Crystal; Space group; Theory; Remark; Result
amorphous IGTO (Ga:Sn:In = 44:29:27); -; ML-r2SCAN+rVV10; a learned potential made the glass; material density 6.19 g/cm³
monoclinic Y12Bi3IO28; No. 12; ML-r²SCAN; -; ε_∞ (r2SCAN) 4.43